- amorphous germanium-silicon-sulfur (15 at.% Ge, 19 at.% Si and 66 at.% S): ML-r²SCAN+rVV10 (remark: a learned potential made the glass) formation energy relative to the pure elements -0.47 eV/atom
- a-Si25.1Al8.5Y5O42.9N18.4: ML-r²SCAN+rVV10 (remark: a learned potential made the glass) formation energy relative to the pure elements -2.51 eV/atom
- amorphous indium-germanium-tellurium (25 at.% In, 27 at.% Ge and 48 at.% Te): ML-r²SCAN+rVV10 (remark: a learned potential made the glass) formation energy relative to the pure elements -0.10 eV/atom
- amorphous gallium-silicon-tellurium-sulfur (31 at.% Ga, 26 at.% Si, 19 at.% Te and 24 at.% S): ML-r²SCAN+rVV10 (remark: a learned potential made the glass) formation energy relative to the pure elements -0.26 eV/atom
- a-Zr22.7Hf12.2O55.3N9.8: ML-r²SCAN+rVV10 (remark: a learned potential made the glass) formation energy relative to the pure elements -3.36 eV/atom
- a-Y16.8Si15.2Al5.6B2.4O45N15: ML-r²SCAN+rVV10 (remark: a learned potential made the glass) formation energy relative to the pure elements -2.88 eV/atom
- amorphous aluminum-hydrogen (84 at.% Al and 16 at.% H, mass density 2.277 g cm⁻³): ML-r²SCAN+rVV10 (remark: a learned potential made the glass) formation energy relative to the pure elements 0.10 eV/atom
- amorphous silicon-nitrogen-oxygen (42 at.% Si, 54 at.% N and 4 at.% O, mass density 3.077 g cm⁻³): ML-r²SCAN+rVV10 (remark: a learned potential made the glass) formation energy relative to the pure elements -1.18 eV/atom
- amorphous Cu71Co29 oxide: ML-r²SCAN+rVV10 (remark: a learned potential made the glass) formation energy relative to the pure elements -1.13 eV/atom
- amorphous Si79La21 oxide: ML-r²SCAN+rVV10 (remark: a learned potential made the glass) formation energy relative to the pure elements -3.15 eV/atom
- a-B23.8Si7.7Ga6.9O61.5: ML-r²SCAN+rVV10 (remark: a learned potential made the glass) formation energy relative to the pure elements -2.50 eV/atom
- a-Zn32.3Sc16.6O38.8N12.3: ML-r²SCAN+rVV10 (remark: a learned potential made the glass) formation energy relative to the pure elements -2.02 eV/atom